Surrogate-model predictions

Formula, Method, Remark, Work of separation [J/m²]
P42/mnm IrO2(110) on R-3m LaCuO2(01-12), ML-r2SCAN+rVV10, this method failed a lab check: work of separation, 2.19
cubic iridium (100)/defect chalcopyrite zinc indium telluride (100), ML-r2SCAN+rVV10, this method failed a lab check: work of separation, 2.6
Pmn21 Cu2ZnSiS4(010) on P-3m1 CaO2H2(0001), ML-r2SCAN+rVV10, -, 0.29
Fd-3m ScNi2(100) on I4/mmm Cs2HgO2(001), ML-r2SCAN+rVV10, this method failed a lab check: work of separation, 1.21
cubic lanthanum monoselenide (100)/tetragonal Hf₃Te₂ (001), ML-r2SCAN+rVV10, -, 0.82
rhombohedral NaHoS₂ (0001)/rhombohedral KPrTe₂ (0001), ML-r2SCAN+rVV10, -, 0.81
cubic FeCo (110)/tetragonal lead titanate (100), ML-r2SCAN+rVV10, this method failed a lab check: work of separation, 1.64
cubic Nb₃Al₂C (100)/tetragonal diiron boride (001), ML-r2SCAN+rVV10, -, 4.19
P63/mmc Tc(10-11) on Pna21 ZnSiN2(010), ML-r2SCAN+rVV10, this method failed a lab check: work of separation, 3.04
monoclinic Nb₆C₅ (021)/tetragonal molybdenum dioxide (100), ML-r2SCAN+rVV10, -, 2.36
lead (001) deposited on magnesium oxide (110), ML-r2SCAN+rVV10, this method failed a lab check: a work of adhesion's change between two substrates, 0.79
pyrite-type palladium diarsenide (110)/tetragonal barium titanate (100), ML-r2SCAN+rVV10, this method failed a lab check: work of separation, 0.67
delafossite PtCoO₂ (112̄0)/hexagonal tantalum diboride (0001), ML-r2SCAN+rVV10, -, 4.24
cuprite cuprous oxide (110)/half-Heusler niobium iron antimonide (110), ML-r2SCAN+rVV10, -, 2.29
rock-salt protactinium nitride (100)/monoclinic scandium niobate (010), ML-r2SCAN+rVV10, this method failed a lab check: work of separation, 2.14
hexagonal Al₅C₃N (0001)/zircon-type calcium chromate (101), ML-r2SCAN+rVV10, -, 0.83